ML estimates for known or invented materials (not first-principles results).

* Ir3Ag2SbS8 (R-3m), 300 K: ML-r2SCAN κ_lat without phonon-isotope scattering 4.9 W/(m K)
* CuGaSiSe4 (Cm), temperature: 300: ML-r2SCAN average lattice thermal conductivity κL at room temperature without isotope scattering (Boltzmann transport equation, r2SCAN) 6.1 W/(m K)